Estimates for ideal, clean interfaces

ML-r2SCAN+rVV10 gives P63/mmc Cr2AlC(0001) on Pnma Ni2Si(001) an ideal work of separation of 4.9 J/m².
ML-r2SCAN+rVV10 predicts that titanium diboride (0001) with a MgAg (111) overlayer has an ideal work of separation of 3.24 J/m².